Machine-learning estimates.

We ran ML-r²SCAN+rVV10 on AgIn₂SbTe₂ (I4̄m2) (at 300 K) and found that its median lifetime (heat carriers) is 24.2 ps.

We ran ML-r2SCAN meta-GGA on YVO₄ (I4₁/a) (at 300 K) and found that its median lifetime (heat carriers) is 6.4 ps.